Estimated by a model fitted to DFT

Task: estimate the ML-predicted r2SCAN+rVV10 result for a film of CuPd(110) on PtSi(111) (remark: this method has passed no lab check, and failed one on pairs that react).
Answer: work of separation 3.18 J/m²

Q: What does ML-predicted r2SCAN+rVV10 give for a film of Si2N2O(100) (Cmc21) on Cu2SiS3(010) (Cc)?
A: The work of separation is 1.93 J/m².

Q: What does ML-predicted r2SCAN+rVV10 give for a film of HfMo2(100) (Fd-3m) on SrSb2O6(10-12) (P-31m) (remark: this method failed a lab check: work of separation)?
A: The work of separation is 3.97 J/m².

Task: estimate the ML-predicted r2SCAN+rVV10 result for Sc(0001) on ZnGa2O4(001) (spinel structure) (remark: this method failed a lab check: a work of adhesion's change between two substrates).
Answer: work of separation 3.22 J/m²

Q: What does ML-predicted r2SCAN+rVV10 give for a film of SrAg5(0001) (P6/mmm) on MoS2(0001) (P63/mmc) (remark: this method failed a lab check: work of separation)?
A: The work of separation is 0.93 J/m².

Task: estimate the ML-predicted r2SCAN+rVV10 result for Fm-3m Be2C(111) on R-3m Ba3Nb2O8(0001).
Answer: work of separation 0.62 J/m²

Task: estimate the ML-predicted r2SCAN+rVV10 result for a film of GaN(110) (F-43m) on Na2S(111) (Fm-3m).
Answer: work of separation 0.55 J/m²

Task: estimate the ML-predicted r2SCAN+rVV10 result for a film of Zr5Al3C(10-10) (P63/mcm) on HfGe2(010) (Cmcm).
Answer: work of separation 3.14 J/m²

Q: What does ML-predicted r2SCAN+rVV10 give for Pm-3m Ni3Si(110) on Fd-3m Bi2Ru2O7(100)?
A: The work of separation is 2.51 J/m².

Q: What does ML-predicted r2SCAN+rVV10 give for a film of Ti4O5(101) (I4/m) on HfRu(100) (Pm-3m)?
A: The work of separation is 4.45 J/m².

Task: estimate the ML-predicted r2SCAN+rVV10 result for Be(0001) on HfC(110) (rock salt structure) (remark: this method has passed no lab check, and failed one on pairs that react).
Answer: work of separation 3.92 J/m²

Task: estimate the ML-predicted r2SCAN+rVV10 result for a film of Ba3As14(011) (P21/c) on MgI2(0001) (P-3m1).
Answer: work of separation 0.15 J/m²

Q: What does ML-predicted r2SCAN+rVV10 give for Cmcm Pd3Te2(021) on Pbam Ru5Si3(010)?
A: The work of separation is 2.83 J/m².

Task: estimate the ML-predicted r2SCAN+rVV10 result for a film of ZrSi(001) (Cmcm) on LiCoO2(0001) (R-3m) (remark: this method failed a lab check: work of separation).
Answer: work of separation 1.03 J/m²

Q: What does ML-predicted r2SCAN+rVV10 give for a film of TmIn3(110) (Pm-3m) on VNi3(001) (I4/mmm)?
A: The work of separation is 3.05 J/m².

Task: estimate the ML-predicted r2SCAN+rVV10 result for a film of ZrTe3(001) (P21/m) on BaAgP(10-10) (P63/mmc) (remark: this method failed a lab check: work of separation).
Answer: work of separation 0.58 J/m²

Task: estimate the ML-predicted r2SCAN+rVV10 result for a film of In(101) on V-terminated V2AlC(0001) (remark: this method has passed no lab check, and failed one on pairs that react).
Answer: work of separation 3.12 J/m²

Task: estimate the ML-predicted r2SCAN+rVV10 result for a film of PtIn2(110) (Fm-3m) on VIr3(100) (Pm-3m).
Answer: work of separation 3.64 J/m²

Task: estimate the ML-predicted r2SCAN+rVV10 result for P6422 TaSi2(0001) on P42/mnm MoO2(101).
Answer: work of separation 2.9 J/m²

Q: What does ML-predicted r2SCAN+rVV10 give for a film of DyH2(110) (Fm-3m) on CdTe(110) (F-43m) (remark: this method failed a lab check: work of separation)?
A: The work of separation is 1.06 J/m².

Task: estimate the ML-predicted r2SCAN+rVV10 result for Fd-3m LuRh2(110) on Pm-3m LaZn(100).
Answer: work of separation 3.67 J/m²

Task: estimate the ML-predicted r2SCAN+rVV10 result for a film of MoS2(0001) (P63/mmc) on LiO(0001) (P63/mmc).
Answer: work of separation 0.48 J/m²

Q: What does ML-predicted r2SCAN+rVV10 give for a film of TiRe(100) (Pm-3m) on Mo(100) (Im-3m)?
A: The work of separation is 8.71 J/m².

Q: What does ML-predicted r2SCAN+rVV10 give for a film of Rb2S3(010) (Cmc21) on CaHCl(001) (P4/nmm)?
A: The work of separation is 0.27 J/m².